Estimates for ideal, clean interfaces

ML-estimated r2SCAN+rVV10 gives Cmcm SrSn(010) on P21/c LaVO4(010) (remark: this method failed a lab check: work of separation) a separation work of 0.8 J/m^2. ML-estimated r2SCAN+rVV10 gives a tetragonal TaMoN(001)/cubic BaSe(100) junction (remark: this method failed a lab check: work of separation) a separation work of 0.7 J/m^2.